A fitted model's guesses for known or invented materials (not simulated directly):

IrGa (210) in #221 / ML-r2SCAN / workfunction: 4.8 eV
Ba2Zn4GeSi3 (114) in #115 / ML-r2SCAN / workfunction: 3.4 eV